Fd-3m Ge(110) on P-3m1 BaMg2P2(0001) was studied in ML-r2SCAN+rVV10 with HSE06 band edges, where its band offset VBM(film) − VBM(substrate) equals 1.14 eV.
cubic CdSe(110) deposited on hexagonal MoS2(0001) was studied in ML-r2SCAN+rVV10 with HSE06 band edges, where its band offset VBM(film) − VBM(substrate) equals -0.39 eV.
perovskite LaLuO3(100) deposited on cubic Y2Ti2O7(110) was studied in ML-r2SCAN+rVV10 with HSE06 band edges, where its band offset VBM(film) − VBM(substrate) equals 0.34 eV.
TiSi2-type RuAl2(001) deposited on hexagonal LaSeF(10-10) was studied in ML-r2SCAN+rVV10 with HSE06 band edges, where its band offset VBM(film) − VBM(substrate) equals 2.01 eV.
rhombohedral Fe2O3(0001) deposited on cubic SrO(100), coincidence cell 2 was studied in ML-r2SCAN+rVV10 with HSE06 band edges, where its band offset VBM(film) − VBM(substrate) equals -0.06 eV.
Within ML-r2SCAN+rVV10 with HSE06 band edges, ferroelectric orthorhombic ZrO2(110) deposited on KNdO2(011) (Pmmm) (remark: 4f levels left out) is found to have a band offset VBM(film) − VBM(substrate) of -0.52 eV.
Within ML-r2SCAN+rVV10 with HSE06 band edges, Pa-3 MgSe2(110) on F-43m GaN(110), fit 2 is found to have a band offset VBM(film) − VBM(substrate) of 0.93 eV.
cubic NaCl(100) deposited on Nd2Si2O7(110) (C2/m) was studied in ML-r2SCAN+rVV10 with HSE06 band edges (remark: 4f levels left out), where its band offset VBM(film) − VBM(substrate) equals -0.46 eV.